# Predictions of a model fitted to DFT for possibly hypothetical materials (not simulated directly)

an ML model of the study of a defect (r²SCAN, against HSE06's band edges, with one trapped carrier's self-interaction removed) gives a lanthanum-on-calcium substitution (La_Ca) in ordered CaSe0.5S0.5 (space group P-6m2) (remark: further charges may be stable) a mid-gap defect formation energy in the most favourable chemical-potential limit of -0.66 eV.